Estimates for ideal, clean interfaces

| Formula | Method | Work of separation [J/m²] |
|---|---|---|
| α-V2C(111) on a tetragonal NbPd3(112) substrate | estimated r2SCAN+rVV10 | 3.81 |
| rhombohedral PdCoO2(01-12) on a tetragonal V8N(110) substrate | estimated r2SCAN+rVV10 | 4.36 |